# A fitted model's guesses for possibly hypothetical materials (not simulated directly)

When the (210) surface of NiW8 in I4/m is calculated with an ML model of the study of adsorption in HSE06 (starting from r2SCAN's structures), the adsorption energy of H by HSE06 is -0.99 eV.